"La3CoPdS7 (P63)","ML-estimated out-of-plane lattice constant","8.90 Å"
"Ir1.5Rh0.5P (P-62m)","ML-estimated out-of-plane lattice constant","2.270 Å"